Estimated by a model fitted to DFT

With ML-estimated r2SCAN+rVV10, we obtain for the Pd₄Se(100)/GeSe(001) interface (remark: this method failed a lab check: work of separation) a W_sep of 1.9 J m-2.

With ML-estimated r2SCAN+rVV10, we obtain for Mg(0001) on TiSi-ended Ti5Si3(0001) (Mn5Si3 structure) (remark: this method has passed no lab check, and failed one on pairs that react) a W_sep of 1.8 J m-2.

With ML-estimated r2SCAN+rVV10, we obtain for the K(110)/Mo-terminated SrMoO₃(001) interface (remark: this method has passed no lab check, and failed one on pairs that react) a W_sep of 0.8 J m-2.

With ML-estimated r2SCAN+rVV10, we obtain for the Rh(001)/Sr-terminated SrHfO₃(010) interface (remark: this method failed a lab check: a work of adhesion's change between two substrates) a W_sep of 1.3 J m-2.

With ML-estimated r2SCAN+rVV10, we obtain for the Cd(0001)/RuO₂(100) interface (remark: this method has passed no lab check, and failed one on pairs that react) a W_sep of 1.1 J m-2.

With ML-estimated r2SCAN+rVV10, we obtain for the TaC(100)/Sr₄As₂O(001) interface (remark: this method failed a lab check: work of separation) a W_sep of 0.8 J m-2.

With ML-estimated r2SCAN+rVV10, we obtain for the ThGe(100)/InP(100) interface (remark: this method failed a lab check: work of separation) a W_sep of 1.6 J m-2.

With ML-estimated r2SCAN+rVV10, we obtain for the Ti₂GaN(10-10)/Be(0001) interface a W_sep of 2 J m-2.

With ML-estimated r2SCAN+rVV10, we obtain for Pm-3m TmMg(100) on I4/mmm TiAl3(101) a W_sep of 2.8 J m-2.

With ML-estimated r2SCAN+rVV10, we obtain for the CoAl(100)/Bi₂GeO₅(110) interface (remark: this method failed a lab check: work of separation) a W_sep of 2.8 J m-2.

With ML-estimated r2SCAN+rVV10, we obtain for the Hf(10-11)/NiSb(10-11) interface a W_sep of 3.8 J m-2.

With ML-estimated r2SCAN+rVV10, we obtain for the NbAs₂(001)/Si₂N₂O(100) interface (remark: this method failed a lab check: work of separation) a W_sep of 2.6 J m-2.

With ML-estimated r2SCAN+rVV10, we obtain for I4/mmm MoSi2(101) on Fd-3m ScNi2(111) a W_sep of 4.3 J m-2.

With ML-estimated r2SCAN+rVV10, we obtain for Cmcm TiSi2(010) on P4/mmm TaRu(101) a W_sep of 4.2 J m-2.

Calculations on I-4 ZnAl2Se4(100) on Pm-3m SrTiO3(100) with ML-estimated r2SCAN+rVV10 yield a W_sep of 0.4 J m-2.

With ML-estimated r2SCAN+rVV10, we obtain for the TaAs₂(10-1)/FeSn(10-10) interface a W_sep of 1.7 J m-2.

Calculations on the Tc(10-10)/Ba₂CaWO₆(110) interface with ML-estimated r2SCAN+rVV10 (remark: this method failed a lab check: work of separation) yield a W_sep of 1.9 J m-2.

With ML-estimated r2SCAN+rVV10, we obtain for the CuAl₂(211)/MgB₂(10-11) interface a W_sep of 2.3 J m-2.

With ML-estimated r2SCAN+rVV10, we obtain for the CaHCl(001)/PbS(100) interface a W_sep of 0.2 J m-2.

With ML-estimated r2SCAN+rVV10, we obtain for the TmAu(111)/Nb₃Au(111) interface a W_sep of 3.2 J m-2.

With ML-estimated r2SCAN+rVV10, we obtain for the PdGa(110)/SrPd₂(111) interface a W_sep of 2.4 J m-2.

Calculations on the Cu(110)/Rh₂O₃(010) interface with ML-estimated r2SCAN+rVV10 (remark: this method failed a lab check: work of separation) yield a W_sep of 2.5 J m-2.

Calculations on Pnnm CrB4(001) on Pnma PbBr2(001) with ML-estimated r2SCAN+rVV10 (remark: this method failed a lab check: work of separation) yield a W_sep of 0.8 J m-2.

With ML-estimated r2SCAN+rVV10, we obtain for the CoSi₂(110)/Ti₂AlC(0001) interface a W_sep of 4.8 J m-2.

Calculations on Fd-3m HfMo2(100) on Cmce CoGe2(201) with ML-estimated r2SCAN+rVV10 yield a W_sep of 4 J m-2.

With ML-estimated r2SCAN+rVV10, we obtain for Pm-3n Nb3Sn(100) on P6/mmm LaZn5(10-10) a W_sep of 3.1 J m-2.

Calculations on P6/mmm LaZn5(11-21) on Pm-3m MgPd(110) with ML-estimated r2SCAN+rVV10 yield a W_sep of 2.2 J m-2.

With ML-estimated r2SCAN+rVV10, we obtain for the ZrRu(111)/CaZn₂P₂(0001) interface (remark: this method failed a lab check: work of separation) a W_sep of 3 J m-2.

Calculations on the Zr₂Si(211)/Ni₂Ge(001) interface with ML-estimated r2SCAN+rVV10 yield a W_sep of 4 J m-2.

With ML-estimated r2SCAN+rVV10, we obtain for Fm-3m Ir(110) on Fm-3m ScSb(100) a W_sep of 3.3 J m-2.

With ML-estimated r2SCAN+rVV10, we obtain for the AgMg(110)/TaSi₂(10−11) interface (remark: this method has passed no lab check, and failed one on pairs that react) a W_sep of 2.2 J m-2.

With ML-estimated r2SCAN+rVV10, we obtain for P21212 Pd7Se4(100) on P42/nmc HfO2(100) (remark: this method failed a lab check: work of separation) a W_sep of 1.2 J m-2.